| compound | space group | case | method | remark | result |
|---|---|---|---|---|---|
| rhombohedral Mn2Co16Ge3Pt7 | R3m | - | ML-r²SCAN | - | G 72 GPa |
| amorphous Hf63Y21Al16 oxide | - | - | ML-r2SCAN+rVV10 | a learned potential made the glass | gravimetric density 7.82 g/cc |
| amorphous Al35As27Ta24Ti14 oxide | - | - | an ML model of a learned potential | - | specific mass 4.40 g/cc |
| amorphous magnesium niobium hafnium strontium oxide (Mg0.38Nb0.25Hf0.21Sr0.16O1.585) | - | - | ML-r2SCAN+rVV10 | a learned potential made the glass | gravimetric density 5.38 g/cc |
| amorphous zirconia–Co3Ca interface | - | - | ML-r²SCAN | a learned potential made the glass; this method failed a lab check | effective workfunction Φ_eff 3.57 eV |
| tetragonal InGaP2(100) [zincblende (110)] grown on hexagonal molybdenum ditelluride (0001) | - | - | ML-r2SCAN+rVV10 with HSE06 band edges | - | valence-band edge of InGaP2 above that of MoTe2 -0.17 eV |
| perovskite CaHfS3 | - | point defect Mn_Hf, growth conditions giving the lowest defect formation energy | ML-r2SCAN with HSE06 band edges | further charges may be stable | formation energy ΔEf with the Fermi level at the center of the bandgap 0.58 eV |
| monoclinic WSiO5 | C2/c | - | ML-r²SCAN | - | r2SCAN-BTE orientationally averaged lattice thermal conductivity at 300 K in the isotopically pure limit 7.5 W/(m K) |
| a-SnO2-HfO2-ZnO (17 mol% HfO2 and 9 mol% ZnO, balance SnO2) | - | - | ML-r2SCAN+rVV10 | a learned potential made the glass | Young's modulus 130 GPa |
| Pd3Sn/N-terminated diamond(110) interface | - | - | ML-r2SCAN with HSE06 band edges | this method failed a lab check | Schottky barrier Φn 2.32 eV |
| Rb2MgNiF6 | P4/mmm | - | ML-r2SCAN+U | - | predicted bandgap energy 5.27 eV |
| amorphous Te-S-Ge-Sb (31 at.% S, 28 at.% Ge and 7 at.% Sb, balance Te) | - | - | an ML model of a learned potential | - | specific mass 4.37 g/cc |
| Li5InY | R3m | (11-23) surface | ML-r²SCAN | - | r²SCAN adsorption energy of H2O -1.00 eV |
| tetragonal Ba2TiSi2O8(100) grown on tetragonal copper indium diselenide (103), coincidence cell 2 | - | - | ML-r2SCAN+rVV10 with HSE06 band edges | - | valence-band edge of Ba2TiSi2O8 above that of CuInSe2 -3.62 eV |
| (10-11)-oriented hexagonal LaSeI surface | P63/mmc | - | ML-r²SCAN | - | E_surf 0.25 J m⁻² |
| amorphous Se-As-Zr (24 at.% As and 23 at.% Zr, balance Se) | - | - | ML-r2SCAN with HSE06's shift | a learned potential made the glass; this method failed a lab check | predicted Tauc bandgap Eg 1.59 eV |
| tetragonal NaAlSiS4 | I-4 | - | ML-r2SCAN+rVV10 | - | me* 1.00 m_e |
| amorphous Si0.115C0.885:H (39 at.% H, 2.476 g/cm3) | - | - | ML-r2SCAN+rVV10 | a learned potential made the glass | formation energy per atom 0.27 eV per atom |
| orthorhombic Y3AsO7 | C2221 | - | ML-r²SCAN | without LO-TO splitting | top zone-centre optical mode 814 cm^-1 |
| triclinic Fr2SnGe3S7 | P-1 | for T = 300 K | ML-r2SCAN+rVV10 | - | isotope-pure lattice thermal conductivity (LTC) 0.59 W/(m K) |
| (100)-oriented orthorhombic Sc2TiO5 surface | Cmc21 | from the bulk band edges | ML-r²SCAN | - | ionisation energy 6.47 eV |
| amorphous Sb62Se21Te17 | - | - | ML-r2SCAN+rVV10 | a learned potential made the glass | gravimetric density 5.86 g/cc |
| ZnCuSb | P63/mmc | - | ML-r²SCAN | - | formation energy from the elements 0.11 eV per atom |
| 1L molybdenum ditelluride contacted by gold(100) | - | - | ML-r2SCAN+rVV10 with HSE06 band edges | this method failed a lab check | Schottky barrier Φn 0.65 eV |
| amorphous indium tin zinc silicon oxide (In0.42Sn0.37Zn0.15Si0.06O1.64) | - | - | ML-r²SCAN | a learned potential made the glass | static relative permittivity 14.7 |
| Ta8Be6Co2Sn | I4/mmm | (103) surface | ML-RPBE | - | E_ads(H) from RPBE -0.92 eV |
| InxAl1−xAs (x = 0.8125)–HgxZn1−xTe (x = 0.1875) heterointerface (substrate: GaSb(001)) | - | - | ML-HSE06+SOC | this method failed a lab check | valence-band edge of In0.8125Al0.1875As above that of Hg0.1875Zn0.8125Te -0.10 eV |
| amorphous As30Sb9Te23S38 | - | - | an ML model of a learned potential | - | specific mass 4.20 g/cc |
| indium monoselenide (0001) (P-6m2) on a cubic YIr2(100) substrate | - | - | ML-r2SCAN+rVV10 | this method failed a lab check | work of separation (WoS) 1.64 J m⁻² |
| (10-13)-oriented hexagonal Mg2CdAs2 surface | P63mc | - | ML-r²SCAN | - | ionisation energy 4.35 eV |
| monoclinic K3Fe2GaO6 | P21 | - | ML-r²SCAN | - | me* 10.5 m_e |
| amorphous S-As-Ge-In (33 at.% As, 21 at.% Ge and 5 at.% In, balance S) | - | - | ML-r²SCAN | a learned potential made the glass | static relative permittivity 12.0 |